Learned estimates of DFT results for real and hypothetical materials:

PbYLiS3 [Pnma], calculated at 300 K; ML-DFT-r2SCAN; median vg (heat carriers): 1.73 km s⁻¹
Mn2Rh3AuLa4 [P-4m2]; ML-DFT-r2SCAN; worst-axis ρ0λ: 42.7 ×10⁻¹⁶ Ω m²